Estimates from a network trained on simulations for materials that may not exist:

When the Ba–Zn exchange defect in Ba₃ZnO₄ in Cm, no. 8 (charge: 0) is calculated with ML-r²SCAN, the swap energy ΔE_swap for two nearby atoms is 1.79 eV.

We ran ML-r2SCAN+rVV10 on the Ga–Al exchange defect in Al₂GaAs₃ in I4̄m2, no. 119 (charge: 0) and found that its swap energy ΔE_swap for two nearby atoms is -0.04 eV.